Please note that all values here are machine-learned estimates of the indicated method's results, not actual calculations or measurements. Some random noise has been added.

The ML-r2SCAN+rVV10 data give the relaxed separation work for Pt(001) bonded to RuO2(110) (rutile structure) with Cl at a coverage of 0.85 ML in between (remark: this method has passed no lab check, and failed one on pairs that react) as about 1.34 J/m².
In ML-r2SCAN, the work of separation (relaxed, with the impurity staying on whichever surface gives the lower energy) associated with the Au(111)/BeO(11-20) (wurtzite structure) boundary decorated with 3.9 F atoms per square nanometre (remark: not checked against measurements) is 0.5 J/m².
In the ML-r2SCAN+rVV10 description of an interface holding O at a coverage of 0.40 ML between Sn(100) and Ga-ended 211 MAX-type Ti2GaC(0001) (remark: this method has passed no lab check, and failed one on pairs that react), the work of adhesion (energy per area to part the interface into relaxed surfaces, leaving the impurity where the energy is lower) is 1.2 J/m².
In the ML-r2SCAN+rVV10 description of Sc-ended aluminium diboride-type ScB2(0001) coated with Sn(100), with 4.5 atoms/nm² of O at the boundary (remark: this method has passed no lab check, and failed one on pairs that react), the relaxed film-substrate work of separation is 1.4 J/m².
Entry for the Pb(001)/C40-type TaSi2(11-21) junction incorporating Zr at an areal density of 12.2 nm^-2 (remark: not checked against measurements): ML-r2SCAN separation energy per unit area (after relaxation, impurity kept on the side that minimizes the energy) = 2.03 J/m2.
System: a layer of Al(111) on a substrate of MgB-ended MgB2(10-14) (aluminium diboride structure) with a sheet density of 6.8e14 N atoms per cm² sandwiched between them (remark: not checked against measurements); functional: ML-r2SCAN; work of separation (relaxed separated slabs minus the joined interface, per unit area, with the impurity on its preferred side): 2.23 J/m².
The ML-r2SCAN result for the work of separation of a layer of Cu(111) on a substrate of rock salt-type TiN(110) with 1.1e15 atoms/cm² of C sandwiched between them (remark: not checked against measurements) is 2.00 J/m2.
ML-r2SCAN predicts the interfacial work of separation for Cu(001) on rock salt-type TiC(110) with 13.9 atoms/nm² of H where the two meet (remark: not checked against measurements) to be 1.2 J/m².
[ML-r2SCAN+rVV10] The interfacial work of separation for a layer of Ta(110) on a substrate of ZrN(001) (rock salt structure) with Cr at an areal density of 6.7 nm^-2 sandwiched between them (remark: this method has passed no lab check, and failed one on pairs that react) is about 4.4 J/m2.
Property: relaxed separation work (lower of the values for leaving the impurity on the film or on the substrate); system: the Ag(111)/rhenium diboride-type ReB2(11-20) interface after the addition of a sheet density of 4.0e14 Cl atoms per cm² (remark: this method has passed no lab check, and failed one on pairs that react); ML-r2SCAN+rVV10 value: 0.84 J/m2.
In the ML-r2SCAN+rVV10 description of the Sr(111)/N-ended ε-Fe2N-type Ta2N(-12-11) interface after the addition of 3.9e14 Zr atoms per square centimetre (remark: this method has passed no lab check, and failed one on pairs that react), the relaxed separation work (lower of the values for leaving the impurity on the film or on the substrate) is about 1.63 J/m2.
The ML-r2SCAN+rVV10 interfacial work of separation for Ti(0001) deposited over C at 4.0 atoms per nm² on rock salt-type ScN(001) (remark: this method failed its lab check) is about 2.82 J/m².
The entry for the Au(111)/Y2SiO5(-111) (X2 oxyorthosilicate structure) interface with an amount of N equivalent to 0.18 ML (remark: not checked against measurements) records the ML-r2SCAN film-substrate work of separation (including relaxation, with the impurity remaining on the surface where it is more stable) as about 0.48 J/m².
Checked the ML-r2SCAN+rVV10 relaxed adhesion energy (work per area to split the interface, minimized over which surface keeps the impurity) for an overlayer of NiAl(110) on Al-ended 211 MAX-type Ti2AlC(0001) with 4.5 atoms/nm² of O at the buried interface (remark: this method has passed no lab check, and failed one on pairs that react) and got 2.16 J/m².
Note on an overlayer of Ni(111) on monoclinic tungsten trioxide-type WO3(010) with F at a dose of 1.4e15 cm^-2 at the buried interface (remark: not checked against measurements): relaxed separation energy per unit area with ML-r2SCAN is 0.0 J/m².
Note on rutile-type RuO2(110) coated with Pt(111), with 6.4e14 H atoms per square centimetre at the boundary (remark: not checked against measurements): relaxed film-substrate work of separation with ML-r2SCAN is 0.8 J/m².
ML-r2SCAN+rVV10 film-substrate work of separation (including relaxation, with the impurity remaining on the surface where it is more stable) for the TiN(001)/molybdenum disilicide-type MoSi2(001) boundary decorated with 2.4e14 Cr atoms per square centimetre (remark: this method has passed no lab check, and failed one on pairs that react): 2.5 J/m².
Method: ML-r2SCAN; property: work of separation (relaxed separated slabs minus the joined interface, per unit area, with the impurity on its preferred side); structure: a layer of TiAl(101) on a substrate of Hf-ended SrHfO3(010) (orthorhombic perovskite structure) with 5.5 atoms/nm² of C sandwiched between them (remark: not checked against measurements); value: 1.0 J/m2.
